Estimates for ideal, clean interfaces

1. orthorhombic Zn₂SnO₄(001) [spinel (100)] on top of cubic SrSe(100): ML-estimated r2SCAN+rVV10 work of separation 1.13 J m-2
2. tetragonal Sn(100) on top of cubic ZnTe(111)A: ML-estimated r2SCAN+rVV10 (remark: this method failed a lab check: work of separation) work of separation 0.49 J m-2
3. cubic LaPt₂(110) on top of orthorhombic ScSi(010): ML-estimated r2SCAN+rVV10 work of separation 3.05 J m-2
4. NiAl(110) on V-ended V3Si(001) (A15 structure): ML-estimated r2SCAN+rVV10 (remark: this method has passed no lab check, and failed one on pairs that react) work of separation 3.23 J m-2
5. hexagonal Ho(101̄0) on top of tetragonal CuAl₂(101): ML-estimated r2SCAN+rVV10 work of separation 2.94 J m-2
6. tetragonal Mo₂B(101) on top of zinc-blende BN(100): ML-estimated r2SCAN+rVV10 (remark: this method failed a lab check: work of separation) work of separation 4.28 J m-2
7. B2 TmTl(110) on top of hexagonal MoC(112̄0): ML-estimated r2SCAN+rVV10 work of separation 3.32 J m-2
8. Cmcm YGe3(010) on Pnma SrNbO3(101): ML-estimated r2SCAN+rVV10 work of separation 2.94 J m-2
9. tetragonal FePd(101) on top of tetragonal Ga₂Te₅(100): ML-estimated r2SCAN+rVV10 (remark: this method failed a lab check: work of separation) work of separation 1.45 J m-2
10. inverse perovskite Ti₃AlN(111) on top of tetragonal TaO₂(100): ML-estimated r2SCAN+rVV10 work of separation 3.66 J m-2
11. Imma BaAg2(112) on P6/mmm HfB2(10-11): ML-estimated r2SCAN+rVV10 work of separation 1.96 J m-2
12. CsCl-type TbMg(111) on top of rhombohedral NaN₃(011̄2): ML-estimated r2SCAN+rVV10 (remark: this method failed a lab check: work of separation) work of separation 1.2 J m-2
13. cubic GaSb(111)B on top of cubic PbS(111): ML-estimated r2SCAN+rVV10 work of separation 0.87 J m-2
14. cubic HfRu(110) on top of orthorhombic PtO₂(100): ML-estimated r2SCAN+rVV10 (remark: this method failed a lab check: work of separation) work of separation 5.23 J m-2
15. P6/mmm ZrB2(11-20) on Fm-3m NdTe(100): ML-estimated r2SCAN+rVV10 work of separation 1.9 J m-2
16. Pb(111) on In2O3(11−20) (corundum structure): ML-estimated r2SCAN+rVV10 (remark: this method failed a lab check: a work of adhesion's change between two substrates) work of separation 0.78 J m-2
17. Pm-3m TmAu(100) on P21/m TaS3(10-1): ML-estimated r2SCAN+rVV10 work of separation 2.61 J m-2
18. orthorhombic Ag₃Sn(100) on top of cubic ZnSe(110): ML-estimated r2SCAN+rVV10 (remark: this method failed a lab check: work of separation) work of separation 0.58 J m-2
19. P42/mnm TiO2(100) on P63/mmc SrCuAs(10-10): ML-estimated r2SCAN+rVV10 work of separation 0.59 J m-2
20. tetragonal TiH₂(112) on top of orthorhombic AuSn₄(010): ML-estimated r2SCAN+rVV10 work of separation 1.28 J m-2
21. tetragonal MnIr(101) on top of cubic V₃Si(100): ML-estimated r2SCAN+rVV10 work of separation 4.49 J m-2
22. Fm-3m La(110) on P6/mmm LaCu2(10-11): ML-estimated r2SCAN+rVV10 work of separation 1.96 J m-2
23. tetragonal Ti₅Se₄(100) on top of tetragonal CuInS₂(101): ML-estimated r2SCAN+rVV10 (remark: this method failed a lab check: work of separation) work of separation 0.57 J m-2
24. hexagonal Hf₂S(101̄2) on top of tetragonal TaP(001): ML-estimated r2SCAN+rVV10 work of separation 4.72 J m-2